ML-r2SCAN+rVV10 with HSE06 band edges gives Pmc21 AlInN2(010) [wurtzite (10-10)] on Fm-3m SrS(100) a band offset VBM(AlInN2) − VBM(SrS) of 0.3 eV.
ML-r2SCAN+rVV10 with HSE06 band edges gives Pnma LaYO3(001) on R-3m La2GeI2(0001) a band offset VBM(LaYO3) − VBM(La2GeI2) of -0.9 eV.
ML-r2SCAN+rVV10 with HSE06 band edges predicts that I41/amd In2S3(001) on P63mc CdSe(10-10) has a band offset VBM(In2S3) − VBM(CdSe) of -0.6 eV.
ML-r2SCAN+rVV10 with HSE06 band edges gives P63mc CdS(11-20) on I41/a CaMoO4(101) a band offset VBM(CdS) − VBM(CaMoO4) of 1.5 eV.
ML-r2SCAN+rVV10 with HSE06 band edges predicts that Pa-3 PtAs2(110) on Fd-3m Si(111) has a band offset VBM(PtAs2) − VBM(Si) of -0.1 eV.
ML-r2SCAN+rVV10 with HSE06 band edges predicts that Cmc21 HfGeTe4(010) on Pm-3m PbTiO3(100), fit 2 has a band offset VBM(HfGeTe4) − VBM(PbTiO3) of 1.4 eV.
ML-r2SCAN+rVV10 with HSE06 band edges gives R-3c Ga2O3(0001) on P-3m1 SnSe2(0001) a band offset VBM(Ga2O3) − VBM(SnSe2) of -0.6 eV.
ML-r2SCAN+rVV10 with HSE06 band edges gives P-3c1 Mg4Nb2O9(0001) on C2/c Ta2O5(100) a band offset VBM(Mg4Nb2O9) − VBM(Ta2O5) of 1.0 eV.
ML-r2SCAN+rVV10 with HSE06 band edges predicts that Cmce Ba5Sb4(100) on F-43m CdTe(100) has a band offset VBM(Ba5Sb4) − VBM(CdTe) of 0.7 eV.
ML-r2SCAN+rVV10 with HSE06 band edges gives Pnma LaCrO3(001) on P63/mmc CuScO2(11-22), lattice match 2 a band offset VBM(LaCrO3) − VBM(CuScO2) of -0.9 eV.
ML-r2SCAN+rVV10 with HSE06 band edges gives I-42d CdSiAs2(101) on Ia-3 Lu2O3(100), lattice match 2 a band offset VBM(CdSiAs2) − VBM(Lu2O3) of 2.6 eV.
ML-r2SCAN+rVV10 with HSE06 band edges predicts that I-42d ZnGeP2(110) on P63/m LaBr3(10-10), fit 2 has a band offset VBM(ZnGeP2) − VBM(LaBr3) of 2.0 eV.
ML-r2SCAN+rVV10 with HSE06 band edges predicts that P2/c ScNbO4(110) on I-42m Cu2CdSiTe4(103), fit 3 has a band offset VBM(ScNbO4) − VBM(Cu2CdSiTe4) of -3.7 eV.
ML-r2SCAN+rVV10 with HSE06 band edges gives Pnma SrHfO3(001) on F-43m LuNiSb(110) a band offset VBM(SrHfO3) − VBM(LuNiSb) of -4.3 eV.
ML-r2SCAN+rVV10 with HSE06 band edges gives Fm-3m LiBr(110) on P42/mnm SnO2(100), lattice match 2 a band offset VBM(LiBr) − VBM(SnO2) of 1.5 eV.
ML-r2SCAN+rVV10 with HSE06 band edges gives Imma SiB3(110) on P4/ncc Sr3SiO5(101) a band offset VBM(SiB3) − VBM(Sr3SiO5) of 2.3 eV.
ML-r2SCAN+rVV10 with HSE06 band edges gives Ibam Ba2ZnSb2(110) on Pn-3m Cu2O(111) a band offset VBM(Ba2ZnSb2) − VBM(Cu2O) of 1.1 eV.
ML-r2SCAN+rVV10 with HSE06 band edges gives P-3m1 Ge2Sb2Te5(0001) on P3221 SiO2(01-11) a band offset VBM(Ge2Sb2Te5) − VBM(SiO2) of 4.3 eV.
ML-r2SCAN+rVV10 with HSE06 band edges predicts that Pnma MoO3(100) on P21/m In6S7(101) has a band offset VBM(MoO3) − VBM(In6S7) of -2.9 eV.
ML-r2SCAN+rVV10 with HSE06 band edges gives Fm-3m Li3Sb(100) on P63/mmc MoTe2(0001) a band offset VBM(Li3Sb) − VBM(MoTe2) of 1.2 eV.
ML-r2SCAN+rVV10 with HSE06 band edges gives Pbca PdSe2(001) on P4/nmm PbBrF(001) a band offset VBM(PdSe2) − VBM(PbBrF) of 2.6 eV.
ML-r2SCAN+rVV10 with HSE06 band edges gives R-3m Ba3Nb2O8(01-12) on R-3m La2GeI2(0001) a band offset VBM(Ba3Nb2O8) − VBM(La2GeI2) of -2.0 eV.
ML-r2SCAN+rVV10 with HSE06 band edges predicts that Cmc21 Gd3GaO6(110) on Cmc21 Rb2S3(010) (remark: 4f levels left out) has a band offset VBM(Gd3GaO6) − VBM(Rb2S3) of -1.7 eV.
ML-r2SCAN+rVV10 with HSE06 band edges gives F-43m AlAs(100) on Cmcm CaPtO3(110) a band offset VBM(AlAs) − VBM(CaPtO3) of 0.4 eV.
ML-r2SCAN+rVV10 with HSE06 band edges gives Ia-3d Y3Al5O12(110) on Pna21 ZnSiN2(010) a band offset VBM(Y3Al5O12) − VBM(ZnSiN2) of -1.4 eV.
ML-r2SCAN+rVV10 with HSE06 band edges predicts that R3c Ag3AsSe3(11-20) on P63/mmc K3Bi(0001) has a band offset VBM(Ag3AsSe3) − VBM(K3Bi) of -0.5 eV.
ML-r2SCAN+rVV10 with HSE06 band edges predicts that I41/a SrWO4(112) on P21/c La2SiO5(100) has a band offset VBM(SrWO4) − VBM(La2SiO5) of -0.8 eV.
ML-r2SCAN+rVV10 with HSE06 band edges gives Pnnm Bi2O2S(021) on P63/mmc MoS2(0001) a band offset VBM(Bi2O2S) − VBM(MoS2) of 0.3 eV.
ML-r2SCAN+rVV10 with HSE06 band edges predicts that Pnma Rb2ZnCl4(010) on I4/mmm Sr4P2O(110) has a band offset VBM(Rb2ZnCl4) − VBM(Sr4P2O) of -4.6 eV.
ML-r2SCAN+rVV10 with HSE06 band edges gives Pnma Cs2S(001) on C2/c Ta2O5(111) a band offset VBM(Cs2S) − VBM(Ta2O5) of 2.8 eV.
ML-r2SCAN+rVV10 with HSE06 band edges predicts that P3121 GeO2(10-10) on P42/mnm SnO2(101), fit 2 has a band offset VBM(GeO2) − VBM(SnO2) of -0.8 eV.
ML-r2SCAN+rVV10 with HSE06 band edges predicts that Fm-3m BaF2(111) on R-3m B6P(0001) has a band offset VBM(BaF2) − VBM(B6P) of -4.4 eV.